ML-r2SCAN+rVV10 predicts that PtAsTeS₂ [C2/m] has a K of 28 GPa.
ML-DFT-r2SCAN gives CuMnB [Pmma] an estimated band gap with SOC of 0.00 eV.
ML-DFT-r2SCAN predicts that Mg₃Ru₂PdIn₃ [P6̄2m] has a transverse sound velocity of 2.40 km/s.
ML-DFT-r2SCAN gives La₂Sc₄AlIn₂S₁₄ [P3] a maximum phonon frequency of 402 cm^-1.
ML-DFT-r2SCAN gives TiIr₆Al₅ [Immm] a total solar absorptance of an opaque surface of 48.7 %.
ML-DFT-r2SCAN predicts that BaGa₂O(BO₃)₂ [R32] has a r2SCAN gap without SOC of 4.61 eV.
ML-DFT-r2SCAN predicts that Ni2CrIn [P4/mmm] has a R at the reflectance dip of 46.9 %.
ML-DFT-r2SCAN predicts that the (0001) surface of Pt2Ga3 [P-3m1] has a mean in-plane tensile surface stress of 2.09 N/m.
ML-DFT-r2SCAN gives Cs2CdU3O12 [P-1] an estimated band gap with SOC of 0.83 eV.
ML-DFT-r2SCAN gives Y2Ru3AuGa4 [P-4m2] an unscreened free-carrier plasma energy ħω_p of 3.71 eV.
ML-DFT-r2SCAN gives MgSc₂Al₂VIn₃ [I4̄m2] a reflectivity at 633 nm of 55.1 %.
ML-r2SCAN+rVV10 shifted to the HSE06 gap gives Re₂O₅(SeO₄)₂ [Pba2] a direct absorption edge (α = 1 μm⁻¹) of 4.23 eV.